Surrogate-model predictions

| Formula | Theory | Remark | Result |
|---|---|---|---|
| ZrC(100) [Fm-3m] on Rb₂PtC₂(10-10) [P-3m1] | surrogate r2SCAN+rVV10 | this method failed a lab check: work of separation | work of separation per unit area 0.3 J/m2 |
| Pnma PbBr2(100) on Cmcm InI(010) | surrogate r2SCAN+rVV10 | - | work of separation per unit area 0.2 J/m2 |
| Fm-3m Li2Se(111) on Fm-3m Na2Se(111) | surrogate r2SCAN+rVV10 | - | work of separation per unit area 0.3 J/m2 |
| Co(100) [Fm-3m] on VFeSb(110) [F-43m] | surrogate r2SCAN+rVV10 | this method failed a lab check: work of separation | work of separation per unit area 3.6 J/m2 |
| CsF(100) [Fm-3m] on CsH(100) [Fm-3m] | surrogate r2SCAN+rVV10 | - | work of separation per unit area 0.2 J/m2 |
| Ag(100) [Fm-3m] on Lu(10-11) [P6₃/mmc] | surrogate r2SCAN+rVV10 | - | work of separation per unit area 2.7 J/m2 |
| Pbam PbZrO3(001) on Cmcm Sr3Sn2O7(100) | surrogate r2SCAN+rVV10 | - | work of separation per unit area 2.8 J/m2 |
| FeAl₃Si₂(001) [Pbcn] on In₄Se₃(010) [Pnnm] | surrogate r2SCAN+rVV10 | this method failed a lab check: work of separation | work of separation per unit area 1 J/m2 |
| CoSi(110) [P2₁3] on Ga₂Se₃(010) [Cc] | surrogate r2SCAN+rVV10 | this method failed a lab check: work of separation | work of separation per unit area 0.9 J/m2 |
| interface between Ca(001) and Mo-terminated Mo₂B(001) | surrogate r2SCAN+rVV10 | this method has passed no lab check, and failed one on pairs that react | interface separation energy 2.3 J/m2 |
| LaVO₄(011) [P2₁/c] on Ca₂SnO₄(111) [Pbam] | surrogate r2SCAN+rVV10 | - | work of separation per unit area 1.2 J/m2 |
| Ta₅Ge₃(110) [I4/mcm] on TaN(11-20) [P-6m2] | surrogate r2SCAN+rVV10 | - | work of separation per unit area 4.1 J/m2 |
| Cu₂CdSiTe₄(110) [I-42m] on KErS₂(10-14) [R-3m] | surrogate r2SCAN+rVV10 | - | work of separation per unit area 0.5 J/m2 |
| RbTbSe₂(10-11) [R-3m] on La₂O₂Te(102) [I4/mmm] | surrogate r2SCAN+rVV10 | - | work of separation per unit area 0.7 J/m2 |
| K(100) [Im-3m] on MgSe(100) [Fm-3m] | surrogate r2SCAN+rVV10 | this method failed a lab check: work of separation | work of separation per unit area 0.4 J/m2 |
| CaAg(001) [Cmcm] on BaHfN₂(001) [P4/nmm] | surrogate r2SCAN+rVV10 | this method failed a lab check: work of separation | work of separation per unit area 0.7 J/m2 |
| HfTe₂(0001) [P-3m1] on Ta₂AlC(0001) [P6₃/mmc] | surrogate r2SCAN+rVV10 | - | work of separation per unit area 1.4 J/m2 |
| Ru(10-11) [P6₃/mmc] on PdCu₃(111) [Pm-3m] | surrogate r2SCAN+rVV10 | - | work of separation per unit area 4 J/m2 |
| ZnS(111)A [F-43m] on SnSe₂(0001) [P-3m1] | surrogate r2SCAN+rVV10 | - | work of separation per unit area 0.3 J/m2 |
| interface between Hf(0001) and HfN(001) | surrogate r2SCAN+rVV10 | this method has passed no lab check, and failed one on pairs that react | interface separation energy 3 J/m2 |
| CdTe(110) [F-43m] on Sc₂S₃(001) [Fddd] | surrogate r2SCAN+rVV10 | - | work of separation per unit area 0.4 J/m2 |
| W(110) [Im-3m] on CuBr(110) [F-43m] | surrogate r2SCAN+rVV10 | this method failed a lab check: work of separation | work of separation per unit area 1.9 J/m2 |
| K₂Te(110) [Fm-3m] on Sb₂Se₃(100) [Pnma] | surrogate r2SCAN+rVV10 | - | work of separation per unit area 0.3 J/m2 |
| P63/mmc Ti(0001) on Cmc21 Si2N2O(010) | surrogate r2SCAN+rVV10 | this method failed a lab check: work of separation | work of separation per unit area 3.5 J/m2 |